Surrogate-model predictions

surrogate r²SCAN+rVV10 run on I41/amd Sn(110) on I4/mmm ZrAl3(001) finished: work of separation (WoS) = 1.74 J m-2
surrogate r²SCAN+rVV10 run on hexagonal WSe2(0001) on top of wolframite-type ZnWO4(111) finished: work of separation (WoS) = 0.26 J m-2
surrogate r²SCAN+rVV10 run on rhombohedral Sb(0001) on top of B2 NdZn(110) finished: work of separation (WoS) = 1.38 J m-2
surrogate r²SCAN+rVV10 run on orthorhombic CoGe2(111) on top of cubic SrO(100) (remark: this method failed a lab check: work of separation) finished: work of separation (WoS) = 0.86 J m-2
surrogate r²SCAN+rVV10 run on α-Al(110) on top of rhombohedral RbErS2(10-14) (remark: this method failed a lab check: work of separation) finished: work of separation (WoS) = 0.65 J m-2
surrogate r²SCAN+rVV10 run on P-43m Cu3VSe4(110) on P4mm BaTiO3(110) finished: work of separation (WoS) = 0.83 J m-2
surrogate r²SCAN+rVV10 run on Pnma CsPbBr3(010) on R-3m KDyS2(10-14) finished: work of separation (WoS) = 0.63 J m-2
surrogate r²SCAN+rVV10 run on tetragonal Fe2B(001) on top of cubic TiRu(111) finished: work of separation (WoS) = 4.42 J m-2